ML estimates for real and hypothetical materials

ML-DFT-r2SCAN predicts that Hf2Ir2Al (Immm) has an energy of the lowest-lying plasmon of 17.3 eV.
ML-DFT-r2SCAN gives orthorhombic Al3Au2Pd2Sr2 (No. 59) an energy of the lowest-lying plasmon of 11.5 eV.
ML-DFT-r2SCAN gives monoclinic Mo2N3Sc2 (No. 12) an energy of the lowest-lying plasmon of 14.9 eV.
ML-DFT-r2SCAN predicts that orthorhombic Co5Nb6PdSe16Sr (No. 22) has an energy of the lowest-lying plasmon of 19.7 eV.